Calculated results with some random noise added

| Formula | System | Theory | Remark | Binding energy (positive if they attract) (Sc_Hf(-1) + Ta_Hf(-3) → Sc_Hf–Ta_Hf(-4)) [eV] |
|---|---|---|---|---|
| polar orthorhombic HfO2 | Sc_Hf-Ta_Hf complex | approximate HSE06 | some electrons of Sc_Hf–Ta_Hf(-4) may be the host's own; some electrons of Ta_Hf(-3) may be the host's own | 0.21 |